Estimates, from a fitted model

Columns: ML-estimated band gap [electron volts]; ML-estimated shear modulus G [GPa]; ML-estimated enthalpy of formation [eV/atom]; ML-estimated bulk modulus K [GPa]; ML-estimated characteristic Debye temperature [K]
cesium cadmium selenide Cs<sub>2</sub>Cd<sub>3</sub>Se<sub>4</sub>, 2.66 11.1 -1.0 23 148
YTaBClO<sub>5</sub>, 4.35 50 -3.1 110 399
B2O2.9Se0.1, 5.25 39.7 -2.6 54 587
TlNbOI<sub>4</sub> [#5], 1.28 9.8 -1.0 17 116
Bi0.58Sb0.42SeI, 1.39 11.2 -0.33 23 131
As0.95Sb0.05S [P21/c], 2.18 8.0 -0.16 12 176
Hg<sub>2</sub>Cu<sub>3</sub>P<sub>2</sub>O<sub>2</sub>, 1.28 26.2 -0.53 56 198
In0.85Ga0.15Sb, 0.24 23.3 -0.15 49 212
potassium tin sulfide K<sub>2</sub>SnS<sub>3</sub>, 2.84 8.9 -1.1 19 195
Hf0.4Zr0.6Se2, 1.06 23.2 -1.5 35 206
Ga<sub>5</sub>P<sub>3</sub>Te<sub>3</sub> [#25], 1.33 30.7 -0.51 57 274
CdS0.9Se0.1 [P63mc], 2.28 17.6 -0.77 60 213
CdGaSbSe, 0.99 23.6 -0.43 55 218
Sr<sub>2</sub>Sb<sub>1.88</sub>I<sub>0.12</sub>S<sub>3</sub>O<sub>2</sub>, 2.37 19.4 -1.7 36 226
Tb1.35Ga0.65ZnSe4, 2.07 26.6 -1.4 55 238
strontium yttrium silver selenide SrYAgSe<sub>3</sub>, 2.23 26.6 -1.7 51 227
BaIn<sub>2</sub>S<sub>1.44</sub>O<sub>2.56</sub>, 2.69 31.5 -2.0 72 269
K1.97Rb0.03Cd3Te4 [Ibam], 2.26 9.5 -0.77 20 139
Mg<sub>3</sub>Sb<sub>1.9</sub>Bi<sub>0.1</sub>, 0.67 15.3 -0.48 39 222
K3NiH5, 3.33 11.1 -0.27 17 291
potassium copper bromide K<sub>2</sub>CuBr<sub>4</sub> [#123], 1.66 6.2 -1.4 15 140
CsEr0.6Sc0.4SiS4, 3.08 16.2 -1.6 29 228